Estimates for ideal, clean interfaces

Formula & Method & Remark & Work of separation [J/m²] \\
\hline
Pm-3m MgPd(111) on P6/mmm TaB2(0001) & ML-estimated r²SCAN+rVV10 & - & 3.37 \\
Fm-3m TiN(100) on Ccce AuSn4(110) & ML-estimated r²SCAN+rVV10 & - & 0.91 \\
P63/mmc Mg(0001) on F-43m LuNiSb(110) & ML-estimated r²SCAN+rVV10 & this method failed a lab check: work of separation & 1.48 \\
P63/mmc Ti3SiC2(0001) on R-3 La4Ti3O12(01-12) & ML-estimated r²SCAN+rVV10 & this method failed a lab check: work of separation & 2.13 \\
Pm-3m Ti3AlN(110) on Fm-3m CaS(100) & ML-estimated r²SCAN+rVV10 & this method failed a lab check: work of separation & 1.8 \\
Fm-3m TaC(100) on Ccce AuSn4(010) & ML-estimated r²SCAN+rVV10 & - & 1.23 \\
I4mm BaSrTi2O6(100) [perovskite (110)] on Fm-3m NaCl(110) & ML-estimated r²SCAN+rVV10 & - & 0.64 \\
P63/mmc Nb2GaC(0001) on Fm-3m DyH2(111) & ML-estimated r²SCAN+rVV10 & - & 2.58 \\
Fm-3m SnTe(110) on Fm-3m NaCl(110) & ML-estimated r²SCAN+rVV10 & - & 0.26 \\
Ia-3 Ho2O3(110) on Ia-3 Dy2O3(110) & ML-estimated r²SCAN+rVV10 & - & 2.78 \\
Cmcm ScSi(111) on P63/mmc Co(0001) & ML-estimated r²SCAN+rVV10 & - & 3.39 \\
La(111) deposited on C(111) (diamond structure) & ML-estimated r²SCAN+rVV10 & this method failed its lab check & 1.81 \\
Pm-3m ThTe(110) on P63/mmc Nb4AlC3(0001) & ML-estimated r²SCAN+rVV10 & - & 2.68 \\
P63/mmc Hf(10-10) on P4/nmm BaHI(001) & ML-estimated r²SCAN+rVV10 & this method failed a lab check: work of separation & 0.64 \\
Pm-3m CoAl(110) on I4/mmm Li2CN2(101) & ML-estimated r²SCAN+rVV10 & this method failed a lab check: work of separation & 0.49 \\
P4/mmm CoPt(100) on Cmcm YGe(010) & ML-estimated r²SCAN+rVV10 & - & 3.52 \\
Pnma Ir3Si4(100) on Fm-3m Au(111) & ML-estimated r²SCAN+rVV10 & - & 2.35 \\
I4/mmm Y2BiO2(101) on I4/mmm HfH2(101) & ML-estimated r²SCAN+rVV10 & - & 1.33 \\
I4/mcm W5Si3(100) on I4/mmm NbGa3(101) & ML-estimated r²SCAN+rVV10 & - & 3 \\
Im-3m V(111) on Pm-3m LaAlO3(110) & ML-estimated r²SCAN+rVV10 & this method failed a lab check: work of separation & 2.25 \\
P3121 IrGe4(0001) on Fm-3m TaN(100) & ML-estimated r²SCAN+rVV10 & - & 2.17 \\
P-6m2 LiPd(0001) on P2/c ScTaO4(110) & ML-estimated r²SCAN+rVV10 & this method failed a lab check: work of separation & 1.06 \\
Fd-3m C(111) on Pnma Ca3SiO(100) & ML-estimated r²SCAN+rVV10 & - & 1.86 \\
Pnma NiSi(001) on P21/m Nb2Se3(10-1) & ML-estimated r²SCAN+rVV10 & - & 1.31 \\
P41212 SiO2(001) on Pnma CaH2(100) & ML-estimated r²SCAN+rVV10 & - & 2.22 \\
Fd-3m SrPd2(100) on Fm-3m Ir(110) & ML-estimated r²SCAN+rVV10 & - & 3.41 \\
Ni(111) deposited on Ni2B(101) (CuAl2 structure) & ML-estimated r²SCAN+rVV10 & this method has passed no lab check, and failed one on pairs that react & 4.22 \\
R-3c Cr2O3(0001) on R-3c InF3(0001) & ML-estimated r²SCAN+rVV10 & - & 1.33 \\
Fd-3m LaMg2(110) on Fm-3m GeTe(100) & ML-estimated r²SCAN+rVV10 & this method failed a lab check: work of separation & 2.19 \\
Pm-3m ScPt(110) on Fm-3m TaC(100) & ML-estimated r²SCAN+rVV10 & - & 2.58 \\
I4/mmm Pt2Si(101) on C2/m Ga2O3(100) & ML-estimated r²SCAN+rVV10 & this method failed a lab check: work of separation & 0.61 \\
V(110) deposited on YB6(111) (calcium hexaboride structure) & ML-estimated r²SCAN+rVV10 & this method has passed no lab check, and failed one on pairs that react & 4.05 \\